tetragonal Ge (I4$_1$/amd, #141), isolated C solute atom / ML-r²SCAN / heat of solution from its element 2.84 eV
Ba2Cu2NpS5 (C2/m) / ML-r²SCAN (remark: without LO-TO splitting) / top optical phonon 324 cm-1